{"compound": "Cd(OH)F", "space_group": "P212121", "method": "ML-HSE06+D3", "predicted minimum direct energy gap [eV]": 3.97}
{"compound": "monoclinic Ba6Sb2Se5S3", "space_group": "Pm, #6", "method": "ML-r2SCAN", "predicted minimum direct energy gap [eV]": 1.16}
{"compound": "MgBr2·9H2O", "space_group": "C2/c", "method": "ML-r²SCAN+rVV10", "predicted minimum direct energy gap [eV]": 4.95}
{"compound": "CaSn2O5", "space_group": "P-1", "method": "ML-r²SCANh", "predicted minimum direct energy gap [eV]": 3.47}
{"compound": "monoclinic Rb3NaMg6Ti2O12", "space_group": "C2/m, #12", "method": "ML-r²SCAN+rVV10", "predicted minimum direct energy gap [eV]": 3.84}
{"compound": "trigonal CaMg7Si4", "space_group": "P3, #143", "method": "ML-HSE06", "predicted minimum direct energy gap [eV]": 0.84}
{"compound": "monoclinic SbXe2I9", "space_group": "Cc, #9", "method": "ML-HSE06", "predicted minimum direct energy gap [eV]": 1.65}
{"compound": "RbGaSe2", "space_group": "I-42d", "method": "ML-r²SCANh", "predicted minimum direct energy gap [eV]": 3.02}
{"compound": "trigonal Mg3W2H18", "space_group": "P-3, #147", "method": "ML-r2SCAN", "predicted minimum direct energy gap [eV]": 4.55}
{"compound": "triclinic Cs2TeIClF4", "space_group": "P1, #1", "method": "ML-HSE06", "predicted minimum direct energy gap [eV]": 4.25}
{"compound": "triclinic Mn2TiWO6", "space_group": "P1, #1", "method": "ML-r²SCAN+U", "predicted minimum direct energy gap [eV]": 1.33}
{"compound": "Ag3AuO2", "space_group": "R-3m", "method": "ML-HSE06", "predicted minimum direct energy gap [eV]": 1.73}